| Compound | Space group | Theory | Remark | Highest zone-center phonon [cm⁻¹] |
|---|---|---|---|---|
| Mg4ON2 | No. 59 | ML-r²SCAN | without LO-TO splitting | 661 |
| LiAg7Au8F32 | Pnna | ML-r2SCAN+D4 | without LO-TO splitting | 605 |
| MgPdWO6 | No. 163 | ML-r²SCAN | without LO-TO splitting | 786 |
| Fe8Re3Ge7C7 | No. 6 | ML-r²SCAN | without LO-TO splitting | 877 |
| olivine-type NaLuSiO4 | - | ML-r²SCAN | without LO-TO splitting | 1016 |
| NaCeP2Se6 | No. 14 | ML-r2SCAN+rVV10 | without LO-TO splitting | 479 |
| KFeSe2 | No. 71 | ML-r2SCAN+rVV10 | without LO-TO splitting | 308 |
| ZnSn2F6 | P21/c | ML-r²SCAN | without LO-TO splitting | 491 |
| LiBr | P-43m | ML-r²SCAN | without LO-TO splitting | 288 |
| Y4O4S3 | No. 38 | ML-r²SCAN | without LO-TO splitting | 567 |
| Hg2ZnTe3 | No. 44 | ML-r2SCAN+rVV10 | without LO-TO splitting | 169 |
| ordered NaTa0.8Nb0.2N2 | No. 8 | ML-r²SCAN | without LO-TO splitting | 842 |